Rough figures, taken from calculations and perturbed at random.

With approximate HSE06, the metastable transition level below conduction band (0/-1) for the V_La–N_O center in A-lanthanum(III) oxide (remark: the host may rearrange around N_O–v_La(0)) is 2.99 eV.
Entry for Cu Σ3(110) twist GB with C_i at site 1: approximate r²SCAN (VASP, on a learned potential's structure, coarse mesh) segregation energy per defect = about -0.69 eV.
Modelling Sn for Si in plane 3 (site 1, with 1 Ge and 3 Si as neighbours) at a contact of amorphous Ti0.50(Si,Ge)0.50 on Si0.5Ge0.5, sample 13 with approximate r²SCAN (Ansatz, on VASP's structure, k points: 4, spin orbit: False), one finds that the shift of the electron barrier is 0.1 eV.
Turning to As for Si in plane 4 (site 2, with 4 Si as neighbours) at a contact of amorphous Co0.50Si0.50 on Si, sample 2, the approximate HSE06 with spin–orbit coupling segregation energy from the bulk amounts to -0.7 eV.
Within the approximate PBE0 approximation, the binding energy (positive if they attract) (Be_Al(-1) + v_Al(-2) → Be_Al–v_Al(-3)) for the V_Al–Be_Al center in aluminum nitride (AlN) (remark: Be_Al–v_Al can rearrange into a lower defect; v_Al can rearrange into a lower defect) takes the value -0.61 eV.
With approximate r2SCAN, the binding energy (positive if they attract) (Cu_Zn(0) + Na_Zn(-1) → Cu_Zn–Na_Zn(-1)) for Cu on Zn's site next to Na on Zn's site in wurtzite ZnO (P63mc) (remark: a level of Na_Zn may be missing) is about -0.28 eV.
For Ta hopping between interstitial positions in zinc telluride (ZnTe) (charge state +1, unpaired electrons: 2) (remark: The search reached its limit of time before it had tried every likely hop, so a lower path is likelier than usual), we find the approximate HSE06 migration barrier (in all three dimensions) to be 1.3 eV.
Next is Ta on Zr's site next to a vacancy of O in monoclinic ZrO2 (P21/c), where approximate HSE06 puts the transition level above valence band (0/-1) at about 4.28 eV.
The hole barrier from the first layer into the second that approximate HSE06 with spin–orbit coupling assigns to the interface of Si₁₋ₓGeₓ (x = 0.75) with Si₁₋ₓGeₓ (x = 0.875) grown on Si₀.₂₅Ge₀.₇₅(001) is about 0.1 eV.
Approximate r²SCAN+rVV10 work of separation for Fm-3m Ir(110) on P-4m2 Ga2AsP(100) [zincblende (110)] (remark: this method failed a lab check: work of separation): 3.45 J/m².
Entry for orthorhombic Sb₂S₃(100) with an orthorhombic Ca₃SiO(100) overlayer: approximate r²SCAN+rVV10 with HSE06 band edges valence offset (film less substrate) = about 0.93 eV.
Within approximate r2SCAN, the binding energy (positive if they attract) (Si_Hf(0) + N_i(+2) → Si_Hf–N_i(+2)) for the Nᵢ–Si_Hf center in monoclinic hafnium dioxide (P2₁/c) (remark: N_i can rearrange into a lower defect) comes to about 1.93 eV.
